# Approximate values from a learned model for known or invented materials (not calculations)

## Sr2Pt4GaZn3 [P-4m2]
ML-r²SCAN results
imaginary part of the interband dielectric function at 1.5 eV: 24.9

## Rh2AsSn [I4/mmm]
ML-r²SCAN results
imaginary part of the interband dielectric function at 1.5 eV: 21.6

## ErAl2Mo7Br2 [P4/nmm]
ML-r²SCAN results
imaginary part of the interband dielectric function at 1.5 eV: 20.0

## NbPtCu [P-6m2]
ML-r²SCAN results
imaginary part of the interband dielectric function at 1.5 eV: 19.8

## Y10Fe3Se3 [P-62m]
ML-r²SCAN results
imaginary part of the interband dielectric function at 1.5 eV: 20.4

## RhSnSb [P2_1/c]
ML-r²SCAN results
imaginary part of the interband dielectric function at 1.5 eV: 17.0

## La7Sm21V2 [Pm-3m]
ML-r²SCAN results
imaginary part of the interband dielectric function at 1.5 eV: 28.6

## Al4ZnCu6Ag [Pmm2]
ML-r²SCAN results
imaginary part of the interband dielectric function at 1.5 eV: 25.3

## Sc3Al3Mg2 [Pmmm]
ML-r²SCAN results
imaginary part of the interband dielectric function at 1.5 eV: 25.0

## Ca4AgHg2Ir3Pb4 [Pm]
ML-r²SCAN results
imaginary part of the interband dielectric function at 1.5 eV: 22.1

## MnRuIrAl [F-43m]
ML-r²SCAN results
imaginary part of the interband dielectric function at 1.5 eV: 25.4

## Ba3Ag2Ge [P-3m1]
ML-r²SCAN results
imaginary part of the interband dielectric function at 1.5 eV: 14.0

## Y2Sc3Al5Zn3In2 [R-3m]
ML-r²SCAN results
imaginary part of the interband dielectric function at 1.5 eV: 28.7

## LaS2Pt2AgIn3 [Amm2]
ML-r²SCAN results
imaginary part of the interband dielectric function at 1.5 eV: 16.2

## Mn7Al3Fe15Pd5Pt2 [Pbam]
ML-r²SCAN results
imaginary part of the interband dielectric function at 1.5 eV: 25.5

## La4Ni3Au [Pmm2]
ML-r²SCAN results
imaginary part of the interband dielectric function at 1.5 eV: 23.1

## Ca10Co2Cu6Si9Pt3 [R3m]
ML-r²SCAN results
imaginary part of the interband dielectric function at 1.5 eV: 18.6

## Ca3Cu4Sn4 [Immm]
ML-r²SCAN results
imaginary part of the interband dielectric function at 1.5 eV: 12.3

## Ru5PdSb2 [Pbam]
ML-r2SCAN+rVV10 results
imaginary part of the interband dielectric function at 1.5 eV: 45.0

## BiAs3 [R-3m]
ML-r2SCAN+rVV10 results
imaginary part of the interband dielectric function at 1.5 eV: 21.8

## Sc2HfPd [Cmcm]
ML-r²SCAN results
imaginary part of the interband dielectric function at 1.5 eV: 24.6

## Sr2O3VGa4 [P-4m2]
ML-r²SCAN results
imaginary part of the interband dielectric function at 1.5 eV: 14.0

## Sc2Zn3PtSi4 [P-4m2]
ML-r²SCAN results
imaginary part of the interband dielectric function at 1.5 eV: 32.0

## La6CoPtIn2 [Fm-3m]
ML-r²SCAN results
imaginary part of the interband dielectric function at 1.5 eV: 21.4